Machine-learning estimates, not calculations

We ran surrogate HSE06 on C-site Cd with an adjacent C vacancy [+2] in SiC (F-43m) (3C) and found that its diffusion barrier is 5.32 eV.